ReMgCa2N4 (space group Pmn21, #31), Mg vacancy defect (VMg), in the growth that favours it most by ML-r²SCAN with HSE06 band edges (remark: further charges may be stable) → defect formation energy at mid-gap 1.86 eV